Machine-learning estimates, not calculations

Formula & Case & Method & Result \\
\hline
zircon (ZrSiO4) & one F atom in an interstitial position as a nearest neighbour of Hf at a site normally held by Zr & estimated HSE06 & reaction energy gain for Hf_Zr(0) + F_i(+1) → Hf_Zr–F_i(+1) 0.14 eV \\
wurtzite AlN & carbon on the nitrogen site next to nickel replacing an aluminum atom & ML-predicted HSE06 & binding energy in the neutral charge state 1.25 eV \\
hafnon, HfSiO4 & La on Hf's site next to S on O's site & ML-predicted HSE06 & binding energy associated with La_Hf(-1) + S_O(+4) → La_Hf–S_O(+3) 2.03 eV \\
bixbyite Y2O3 & nearest-neighbor pair of a S_O substitution and magnesium at an yttrium site & ML-predicted HSE06 & association energy for Mg_Y(-1) + S_O(+4) → Mg_Y–S_O(+3) 2.86 eV \\